# Learned estimates of DFT results for materials that may not exist (not simulated directly)

PdMg2Sc (Cmcm), (1 3 0) face / ML-r²SCAN / E_vac − EF 3.64 eV
Ga2Ag3Na (Pmm2), (0 0 1) face / ML-r²SCAN / E_vac − EF 3.09 eV
Os2NdSi2 (I4/mmm), (1 0 3) face / ML-r²SCAN / E_vac − EF 4.23 eV
Ti4NO (P21/c), (1 0 0) face / ML-r2SCAN+rVV10 / E_vac − EF 3.84 eV
Al2Ga2La (P4/nmm), (1 0 2) face / ML-r²SCAN / E_vac − EF 3.86 eV
OsTaTe4 (Pmn21), (1 2 0) face / ML-r2SCAN+rVV10 / E_vac − EF 4.86 eV
Ti6ThN2 (P21212), (0 1 0) face / ML-r²SCAN / E_vac − EF 3.24 eV
ordered In0.5Ga3.5Sn (Cmmm), (1 1 0) face / ML-r²SCAN / E_vac − EF 4.18 eV